formula; space group; method; Debye characteristic temperature [K]
Sc3Pt4Ag; R-3m; ML-r2SCAN; 184
EuIr4Bi2Ge4; I-42m; ML-r2SCAN; 283
La6Hg2Ge; P-62m; ML-r2SCAN; 144
KSm2NbO6; C2/m; ML-r2SCAN; 406
Li4Ge2Se5; P-1; ML-r²SCAN+rVV10; 256
trigonal Mg3CaTe4; P321; ML-r²SCAN+rVV10; 227
tetragonal B4VCu; P4/mmm; ML-r2SCAN; 887
orthorhombic RhCu2Mn3F8; Pbam; ML-r²SCAN+U; 301
monoclinic LaAgMg2; C2; ML-r2SCAN; 231
tetragonal Pd9Cu15Mn2U3; P4/mmm; ML-r2SCAN; 285
LaNiGa2Zn4; P4/mmm; ML-r2SCAN; 322
orthorhombic Zr2UC3; Fddd; ML-r2SCAN; 525
Ca6ZrSe8; Fm-3m; ML-r²SCAN+rVV10; 317
Ca3BN3; P4/mmm; ML-r2SCAN; 468
hexagonal AgZnCe; P-62m; ML-r2SCAN; 200
rhombohedral Pt6TlNp2Sr3Br2; R3; ML-r2SCAN; 152
tetragonal Gd2Si2Sb2TeO15; I4mm; ML-r2SCAN; 543
hexagonal Zn3Y2CoHf3; P-62m; ML-r2SCAN; 261
orthorhombic PtBiTi2O7; Cmmm; ML-r²SCAN+U; 473
hexagonal Zn3Lu; P63/mmc; ML-r2SCAN; 260
cubic Al4Ir4Ca3; I-43m; ML-r2SCAN; 289
cubic cesium perchlorate; F-43m; ML-r2SCAN; 174
monoclinic AgPtMg3; C2/c; ML-r2SCAN; 264
tetragonal RhZrSi3; I4mm; ML-r2SCAN; 444